Zr6NbReSe4N6 (space group Pmmn), neutral N vacancy, N-rich / ML-r2SCAN / formation energy E_f 2.76 eV
Nb2NdLa3K2O12 (space group P-1) / ML-r2SCAN / static ε_r 22.7
Bi6Au3Li7 (space group I4_1/acd) / ML-r2SCAN / formation energy -0.40 eV atom⁻¹
junction between In0.0625Ga0.9375As0.9375P0.0625 and In0.5Al0.4375Ga0.0625P, strained to InP (001) / ML-HSE06+SOC (remark: this method failed a lab check) / valence band offset of the first layer with respect to the second layer 0.65 eV